Estimates from a network trained on simulations for possibly hypothetical materials (not calculations):

Within ML-r²SCAN+rVV10, CsBr (110) (Pm-3m) grown on Bi2Se3 (0001) (R-3m) (remark: this method failed a lab check) is found to have a work of separation of 0.2 J/m².
P4/mmm TiAl(110) on P63/mmc Co(10-10) was studied in ML-r²SCAN+rVV10 (remark: this method failed a lab check), where its work of separation equals 4.2 J/m².
Within ML-r²SCAN+rVV10, BaTe3 (101) (P-421m) grown on Cu3AsS4 (010) (Pmn21) (remark: this method failed a lab check) is found to have a work of separation of 0.5 J/m².
FeRh (110) (Pm-3m) grown on Ti2O (01-11) (P-3m1) was studied in ML-r²SCAN+rVV10 (remark: this method failed a lab check), where its work of separation equals 3.7 J/m².
MgI2 (0001) (P-3m1) grown on Pd2Si (11-21) (P-62m) was studied in ML-r²SCAN+rVV10 (remark: this method failed a lab check), where its work of separation equals 0.4 J/m².
Within ML-r²SCAN+rVV10, ZnGa2Se4 (100) (I-4) grown on La3TaO7 (100) (Cmcm) (remark: this method failed a lab check) is found to have a work of separation of 0.3 J/m².
LaBr3 (10-11) (P63/m) grown on Ge (100) (Fd-3m), lattice match 2 was studied in ML-r²SCAN+rVV10 (remark: this method failed a lab check), where its work of separation equals 0.5 J/m².
Within ML-r²SCAN+rVV10, Zr2Si (001) (I4/mcm) grown on HfZrO4 (001) (P21) [ferroelectric hafnia (100)] (remark: this method failed a lab check) is found to have a work of separation of 3.0 J/m².
Pd4Se (100) (P-421c) grown on Sc2S3 (001) (Fddd) was studied in ML-r²SCAN+rVV10 (remark: this method failed a lab check), where its work of separation equals 1.7 J/m².
ZrN (100) (Fm-3m) grown on CuAl (001) (C2/m) was studied in ML-r²SCAN+rVV10 (remark: this method failed a lab check), where its work of separation equals 2.2 J/m².
ThNiSn (110) (F-43m) grown on LaYO3 (100) (Pnma) was studied in ML-r²SCAN+rVV10 (remark: this method failed a lab check), where its work of separation equals 1.8 J/m².
Within ML-r²SCAN+rVV10, SrRuO3 (100) (Pnma) grown on PtCoO2 (01-12) (R-3m) (remark: this method failed a lab check) is found to have a work of separation of 2.0 J/m².
Within ML-r²SCAN+rVV10, P-3m1 SrMg2Sb2(0001) on Fm-3m GeTe(100) (remark: this method failed a lab check) is found to have a work of separation of 0.7 J/m².
MgF2 (100) (P42/mnm) grown on NbN (100) (Fm-3m) was studied in ML-r²SCAN+rVV10 (remark: this method failed a lab check), where its work of separation equals 0.9 J/m².
Within ML-r²SCAN+rVV10, YSi (001) (Cmcm) grown on AlGaAs2 (100) (P-4m2) [zincblende (110)] (remark: this method failed a lab check) is found to have a work of separation of 1.4 J/m².
Within ML-r²SCAN+rVV10, I4/mcm Fe2B(101) on Fm-3m BaO(100) (remark: this method failed a lab check) is found to have a work of separation of 1.3 J/m².
BeO (11-20) (P63mc) grown on La2O3 (0001) (P-3m1) was studied in ML-r²SCAN+rVV10 (remark: this method failed a lab check), where its work of separation equals 1.3 J/m².
Within ML-r²SCAN+rVV10, C2/m Ni3Sn4(100) on R-3c Ga2O3(0001) (remark: this method failed a lab check) is found to have a work of separation of 1.7 J/m².
Within ML-r²SCAN+rVV10, Ag (110) (Fm-3m) grown on Ba2Bi2O5 (011) (P21/c) (remark: this method failed a lab check) is found to have a work of separation of 0.7 J/m².
Within ML-r²SCAN+rVV10, Mg (10-11) (P63/mmc) grown on NiF2 (100) (P42/mnm) (remark: this method failed a lab check) is found to have a work of separation of 1.6 J/m².
Within ML-r²SCAN+rVV10, Fd-3m MgCu2(100) on Pnma Ca2Si(001) (remark: this method failed a lab check) is found to have a work of separation of 1.8 J/m².
Within ML-r²SCAN+rVV10, Cu2O (110) (Pn-3m) grown on BaF2 (111) (Fm-3m) (remark: this method failed a lab check) is found to have a work of separation of 0.9 J/m².
LaB6 (111) (Pm-3m) grown on TiPtGe (100) (F-43m) was studied in ML-r²SCAN+rVV10 (remark: this method failed a lab check), where its work of separation equals 2.0 J/m².
Within ML-r²SCAN+rVV10, CoSn2 (101) (I4/mcm) grown on GeO2 (100) (P42/mnm) (remark: this method failed a lab check) is found to have a work of separation of 0.5 J/m².